* Y2Te3Se [P-3m1]: ML-r2SCAN+rVV10 bulk modulus 29 GPa
* δ-Ni2Si(001) on a tetragonal SnO2(100) substrate: ML-r2SCAN+rVV10 (remark: this method failed a lab check) work of separation 2.2 J/m²
* In0.0625Al0.9375P/AlAs0.625P0.375 on GaAs(001): ML-HSE06 with spin–orbit coupling (remark: this method failed a lab check) electron barrier from the first layer into the second 0.2 eV
* Sr2Pb3O8(3 1 0) slab [C2/m, no. 12]: ML-r2SCAN ionization potential 6.2 eV
* CuMg2Ta2O8 [C2/c]: ML-HSE06 estimated band gap 3.7 eV
* Ti2AlN on InGaP2(110): ML-r2SCAN interface energy -0.6 J/m²
* Cu3CoFe8O16 [Pmna], Fe and Co on each other's sites, charge: 0: ML-r2SCAN energy to exchange two nearby atoms 0.2 eV
* Co(SCN)2 [C2/m]: ML-r2SCAN (remark: without LO-TO splitting) highest zone-center phonon frequency 2189 cm⁻¹
* TiTeSe4 [Imma, no. 74]: ML-r2SCAN+rVV10 mean electron effective mass 0.5 electron masses
* RbGe2N3 [Cmc21, no. 36], V(Rb) center: an ML model of the study of a defect (r2SCAN, against HSE06's band edges, with one trapped carrier's self-interaction removed) (remark: further charges may be stable) defect's formation energy in mid-gap, under the growth that favours it 1.3 eV
* Fr2LiLuBr6 [Fm-3m, no. 225]: ML-r2SCAN+rVV10 mean electron effective mass 1.2 electron masses
* Zr4SiCN4 [P3m1, no. 156], V(N)^{×} center, μ_N at the N-rich limit: ML-r2SCAN formation energy 2.9 eV
* Ba2Nb2O7 [Cmc21], (100) surface, from the bulk band edges: ML-r2SCAN ionization potential 5.4 eV
* orthorhombic Fe3C(110) on a trigonal BaMg2Sb2(10-11) substrate, coincidence cell 2: ML-r2SCAN+rVV10 with HSE06 band edges (remark: this method failed a lab check) electron barrier 0.4 eV
* amorphous Hf53Ti28Zr19 oxide: ML-r2SCAN with HSE06's shift (remark: a learned potential made the glass; this method failed a lab check) estimated Tauc gap 4.3 eV
* PdTi35N36 [P4/mmm, no. 123]: ML-r2SCAN bulk modulus 288 GPa